# Values estimated by a neural network for known or invented materials (not simulated directly)

RuMn3(103) [P4/nmm, #129]; ML-DFT-r2SCAN; specific surface energy 2.01 J/m2
V12Fe18Cu10Cl5 [R-3m]; ML-r2SCAN+rVV10; E_form -0.17 eV/atom
1L-ZrNCl/NiSi2(110) interface; ML-r2SCAN+rVV10; unrelaxed separation energy per unit area 0.28 J/m2
film of trigonal ZrS2(0001) on cubic TbN(100); ML-r2SCAN+rVV10 with HSE06 band edges (remark: 4f levels left out); Ev(film) - Ev(substrate) -1.04 eV
Rh(111) deposited on LaOBr(001) (matlockite structure); ML-r2SCAN+rVV10 with HSE06 band edges; electron injection barrier 1.69 eV
VGd4Li3Sr3O13(001) [P-1, #2]; ML-r2SCAN+rVV10; ionization potential 4.22 eV
HgCdS2 [P3m1, #156]; ML-DFT-r2SCAN; high-frequency dielectric constant ε∞ 7.39
AuY3KCl13 [R-3, #148]; ML-r2SCAN+rVV10; electron effective mass m* 10.1 m_e
film of hexagonal K3P(0001) on rhombohedral KPrO2(10-14); ML-r2SCAN+rVV10 with HSE06 band edges (remark: 4f levels left out); Ev(film) - Ev(substrate) 2.27 eV
Al2SiTe [I-42d, #122], temperature: 300; ML-DFT-r2SCAN; Tr(κL)/3 of the isotopically pure material at 300 K (BTE, r2SCAN functional) 17.6 W/mK
Zr2HfC2(010) [C2/m, #12]; ML-DFT-r2SCAN; WF 3.34 eV
Ta(110) deposited on ThO2(111) (fluorite structure); ML-r2SCAN+rVV10 with HSE06 band edges; electron injection barrier 1.75 eV
InZnHf(20-23) [P63/mmc, #194]; ML-DFT-r2SCAN; WF 4.26 eV
InNbO4 [P2/c], interstitial H, in the growth that favours it most; ML-r2SCAN with HSE06 band edges (remark: further charges may be stable); formation energy with the Fermi level at midgap -0.08 eV
a-AsNH (atomic ratio As:N:H = 36:21:43, 2.307 g/cc); ML-DFT-r2SCAN (remark: a learned potential made the glass); static dielectric constant 10.7
RbPdVS4 [I4/mcm]; ML-r2SCAN+rVV10; electron effective mass m* 1.31 m_e
Ga3Zn2Ca [P-43m, #215]; ML-DFT-r2SCAN; G 23.2 GPa
a-Zr0.6Ta0.4O2.2/3C-SiC interface; ML-r2SCAN with hybrid band edges (remark: a learned potential made the glass; this method failed a lab check); conduction band offset (insulator minus the semiconductor) 1.62 eV
Ga0.0625In0.9375As/Al0.75In0.25As on a (001) GaAs substrate; ML-HSE06+SOC (remark: this method failed a lab check); Ev(first layer) - Ev(second layer) 0.62 eV
PdAg15 [P-6m2]; ML-DFT-r2SCAN; G 32.6 GPa
a-BTeSeS (atomic ratio B:Te:Se:S = 23:33:19:25); ML-r2SCAN+rVV10 (remark: a learned potential made the glass); density 3.93 g/cm3
Pd8MnAs2 [Cm, #8]; ML-DFT-r2SCAN; free-carrier plasma frequency 3.08 eV
Nb5Pd4As4 [Pn-3m]; ML-DFT-r2SCAN; E_form -0.54 eV/atom
a-In–Al–Hf–O (16.7 at.% In, 11 at.% Al, 10.2 at.% Hf and 62 at.% O); ML-DFT-r2SCAN (remark: a learned potential made the glass); static dielectric constant 14.9
Lu2LiNaTe4 [R-3m, #166], absolute temperature 300 K; ML-r2SCAN+rVV10; isotopically pure lattice thermal conductivity 1.98 W/mK
Ti3Ga/AlN(0001) metal-semiconductor junction; ML-DFT-r2SCAN; interface energy E_int 1.03 J/m2
a-B–Si–Nb–O (13.3 at.% B, 11.9 at.% Si, 8.9 at.% Nb and 65.9 at.% O); ML-DFT-r2SCAN (remark: a learned potential made the glass); static dielectric constant 6.36
Fe3BiO6 [R-3, #148]; ML-HSE06, on the structure from r2SCAN+U; electronic contribution to the relative permittivity at the HSE06 level 5.68
amorphous Si55Fe45 oxide; ML-r2SCAN+rVV10 (remark: a learned potential made the glass); per-atom formation energy -2.65 eV/atom
Al6Si2GePd6Pt(01-15) [R3, #146]; ML-DFT-r2SCAN; WF 4.55 eV
AuSn2Si2 [C2/m]; ML-r2SCAN+rVV10; bulk elastic modulus 75 GPa
cubic Fe(110) deposited on orthorhombic AlGaN2(010) [wurtzite (10-10)]; ML-r2SCAN+rVV10 with HSE06 band edges (remark: this method failed a lab check); electron injection barrier 1.94 eV